Surrogate-model predictions

Tm2O2S(01-11) covered by TiTc(100) / ML-estimated r2SCAN+rVV10 (remark: this method failed a lab check: work of separation) / interfacial work of separation: 2.23 J/m2
NaInSe2(10-14) covered by ZnSiAs2(110) / ML-estimated r2SCAN+rVV10 / interfacial work of separation: 0.53 J/m2
R-3m PdCoO2(01-15) on I4/mmm In(110) / ML-estimated r2SCAN+rVV10 / interfacial work of separation: 2.55 J/m2
ScSi(010) covered by TiSi(001) / ML-estimated r2SCAN+rVV10 / interfacial work of separation: 2.27 J/m2
RbHoSe2(10-14) covered by TbHg(100) / ML-estimated r2SCAN+rVV10 (remark: this method failed a lab check: work of separation) / interfacial work of separation: 1.31 J/m2
MgH2(100) covered by ScNiBi(110) / ML-estimated r2SCAN+rVV10 / interfacial work of separation: 1.31 J/m2
P-3m1 TiS2(0001) on P4/nmm LaOCl(001) / ML-estimated r2SCAN+rVV10 / interfacial work of separation: 0.26 J/m2
InN(10-10) covered by SrTl(100) / ML-estimated r2SCAN+rVV10 (remark: this method failed a lab check: work of separation) / interfacial work of separation: 1.75 J/m2
MnF2(101) covered by ScGe2(001) / ML-estimated r2SCAN+rVV10 (remark: this method failed a lab check: work of separation) / interfacial work of separation: 1.2 J/m2
Hf2Si(001) covered by SrSn(111) / ML-estimated r2SCAN+rVV10 / interfacial work of separation: 2.05 J/m2
Pm-3m ErMg(100) on P6/mmm NdGa2(0001) / ML-estimated r2SCAN+rVV10 / interfacial work of separation: 2.73 J/m2
Ru(0001)/Ni2B(112) interface / ML-estimated r2SCAN+rVV10 (remark: this method has passed no lab check, and failed one on pairs that react) / interfacial work of separation: 4.72 J/m2
BP(111)A covered by cubic ZrO2(111) / ML-estimated r2SCAN+rVV10 / interfacial work of separation: 1.6 J/m2
NbIr3(100) covered by TaSi2(10-10) / ML-estimated r2SCAN+rVV10 / interfacial work of separation: 5.05 J/m2
CuCl(100) covered by BaNb7O9(001) / ML-estimated r2SCAN+rVV10 (remark: this method failed a lab check: work of separation) / interfacial work of separation: 0.97 J/m2
Pnma IrSi(101) on C2/c GdNbO4(110) / ML-estimated r2SCAN+rVV10 (remark: this method failed a lab check: work of separation) / interfacial work of separation: 1.21 J/m2
SrO(100) covered by Mo3Te4(10-11) / ML-estimated r2SCAN+rVV10 (remark: this method failed a lab check: work of separation) / interfacial work of separation: 0.61 J/m2
Fm-3m ThGe(100) on R-3m PtCoO2(01-12) / ML-estimated r2SCAN+rVV10 / interfacial work of separation: 2.43 J/m2
Pbam Bi2Al4O9(010) on Pm-3m KHgF3(110) / ML-estimated r2SCAN+rVV10 / interfacial work of separation: 0.37 J/m2
BP(111)B covered by TiSi(001) / ML-estimated r2SCAN+rVV10 (remark: this method failed a lab check: work of separation) / interfacial work of separation: 2.2 J/m2
TlBiS2(10-14) covered by YScO3(001) / ML-estimated r2SCAN+rVV10 / interfacial work of separation: 0.99 J/m2
TiTe2(0001) covered by Sc5Ge3(10-11) / ML-estimated r2SCAN+rVV10 / interfacial work of separation: 1.29 J/m2
zinc-blende BN(110) covered by Mo5Ge3(110) / ML-estimated r2SCAN+rVV10 (remark: this method failed a lab check: work of separation) / interfacial work of separation: 1.8 J/m2
Os(10-11) covered by AlTi4N3(0001) / ML-estimated r2SCAN+rVV10 / interfacial work of separation: 6.7 J/m2